formula  theory  remark  conduction band step from the first layer to the second layer [eV]
β-Al1.5In0.25Ga0.25O3/β-AlGaO3 on β-Al0.5In0.25Ga1.25O3(−201)  an ML model of a dielectric-dependent hybrid + SOC  this method failed a lab check  -0.21
PbHf0.25Sn0.75O3/BaTiO3 interface, (001) orientation, at the in-plane lattice constant of PbZrO3  an ML model of a dielectric-dependent hybrid + SOC  this method failed a lab check  -0.77
β-(Al0.75Ga0.25)2O3/β-(In0.125Ga0.875)2O3 interface, (001) orientation, at the in-plane lattice constant of β-AlIn0.5Ga0.5O3  an ML model of a dielectric-dependent hybrid + SOC  this method failed a lab check  -1.37
K0.5Ag0.5TaO3/KNbO3 on BiAl0.25Sc0.75O3(001)  an ML model of a dielectric-dependent hybrid + SOC  this method failed a lab check  -0.78
AgNbO3/KSbO3 interface, (001) orientation, at the in-plane lattice constant of PbSn0.75Ti0.25O3  an ML model of a dielectric-dependent hybrid + SOC  this method failed a lab check  -1.85
β-(Al0.625Ga0.375)2O3/β-(In0.125Ga0.875)2O3 interface, (010) orientation, at the in-plane lattice constant of β-In0.25Ga1.75O3  an ML model of a dielectric-dependent hybrid + SOC  this method failed a lab check  -1.41
La0.5Bi0.5LuO3/KNbO3 interface, (001) orientation, at the in-plane lattice constant of PbHfO3  an ML model of a dielectric-dependent hybrid + SOC  this method failed a lab check  -1.90
Ba0.5Ca0.5Hf0.25Sn0.75O3/BaTiO3 interface, (001) orientation, at the in-plane lattice constant of KNbO3  an ML model of a dielectric-dependent hybrid + SOC  this method failed a lab check  -1.12
β-AlGaO3/β-Ga2O3 interface, (001) orientation, at the in-plane lattice constant of β-Al0.25Ga1.75O3  an ML model of a dielectric-dependent hybrid + SOC  this method failed a lab check  -0.93
KTaO3/SrZrO3 interface, (001) orientation, at the in-plane lattice constant of LaScO3  an ML model of a dielectric-dependent hybrid + SOC  this method failed a lab check  1.84
Ba0.5Sr0.5HfO3/Sr0.5Ca0.5SnO3 interface, (001) orientation, at the in-plane lattice constant of BaSn0.5Ge0.5O3  an ML model of a dielectric-dependent hybrid + SOC  this method failed a lab check  -1.61
LaGa0.75In0.25O3/KNbO3 interface, (001) orientation, at the in-plane lattice constant of LaScO3  an ML model of a dielectric-dependent hybrid + SOC  this method failed a lab check  -2.24
β-Al0.25In0.5Ga1.25O3/β-Al1.25In0.25Ga0.5O3 interface, (010) orientation, at the in-plane lattice constant of β-Sc2Se3  an ML model of a dielectric-dependent hybrid + SOC  this method failed a lab check  0.88
CaZr0.75Hf0.25O3/AgTa0.75Sb0.25O3 interface, (001) orientation, at the in-plane lattice constant of Sr0.5Pb0.5TiO3  an ML model of a dielectric-dependent hybrid + SOC  this method failed a lab check  -2.07
CaHfO3/Sr0.5Pb0.5HfO3 interface, (001) orientation, at the in-plane lattice constant of PrScO3  an ML model of a dielectric-dependent hybrid + SOC  this method failed a lab check  -1.36
β-Al0.25In0.25Ga1.5O3/β-AlGaO3 interface, (−201) orientation, at the in-plane lattice constant of β-Ga2O3  an ML model of a dielectric-dependent hybrid + SOC  this method failed a lab check  0.71